crystal  space group  functional  vacuum work function [eV]
tetragonal O4SiY5(001)  I4/m  ML-r²SCAN  2.48